# Approximate values from a learned model (not first-principles results)

Calculations on Mo(110) on top of YB6(111) with ML-r²SCAN+rVV10 (remark: this method failed a lab check) yield a W_sep of 3.42 J m⁻².
With ML-r²SCAN+rVV10, we obtain for Sr(111) on top of Ti-terminated Ti5Si3(0001) (remark: this method failed a lab check) a W_sep of 1.60 J m⁻².
With ML-r²SCAN+rVV10, we obtain for Cu(001) on top of Mo2C(101) (remark: this method failed a lab check) a W_sep of 3.38 J m⁻².
Calculations on Cd(0001) on MgGa2O4(001) (spinel structure) with ML-r²SCAN+rVV10 (remark: this method failed a lab check) yield a W_sep of 0.52 J m⁻².
With ML-r²SCAN+rVV10, we obtain for Rh(111) on TiSi(001) (FeB structure) (remark: this method failed a lab check) a W_sep of 4.78 J m⁻².
With ML-r²SCAN+rVV10, we obtain for La(001) on MgTiO3(0001) (ilmenite structure) (remark: this method failed a lab check) a W_sep of 2.08 J m⁻².
With ML-r²SCAN+rVV10, we obtain for Bi(0001) on top of B-terminated W2B(001) (remark: this method failed a lab check) a W_sep of 1.04 J m⁻².
Calculations on Cd(0001) on top of BaO-terminated BaZrO3(001) with ML-r²SCAN+rVV10 (remark: this method failed a lab check) yield a W_sep of 0.60 J m⁻².
With ML-r²SCAN+rVV10, we obtain for Ag(111) on La2SiO5(100) (X1 oxyorthosilicate structure) (remark: this method failed a lab check) a W_sep of 0.73 J m⁻².
With ML-r²SCAN+rVV10, we obtain for TiN(001) on Sn-ended CaSnO3(010) (orthorhombic perovskite structure) (remark: this method failed a lab check) a W_sep of 2.46 J m⁻².
Calculations on Bi(0001) on top of LaAlO3(10−10) with ML-r²SCAN+rVV10 (remark: this method failed a lab check) yield a W_sep of 0.35 J m⁻².
With ML-r²SCAN+rVV10, we obtain for Ru(0001) on top of LiYF4(101) (remark: this method failed a lab check) a W_sep of 0.56 J m⁻².
Calculations on Sb(0001) on Al2O3(11−20) (corundum structure) with ML-r²SCAN+rVV10 (remark: this method failed a lab check) yield a W_sep of 0.35 J m⁻².
Calculations on W(110) on top of IrO2(101) with ML-r²SCAN+rVV10 (remark: this method failed a lab check) yield a W_sep of 4.66 J m⁻².
With ML-r²SCAN+rVV10, we obtain for Sc(0001) on top of AlPO4(10−12) (remark: this method failed a lab check) a W_sep of 1.97 J m⁻².
With ML-r²SCAN+rVV10, we obtain for W(110) on B-ended VB2(0001) (aluminium diboride structure) (remark: this method failed a lab check) a W_sep of 5.74 J m⁻².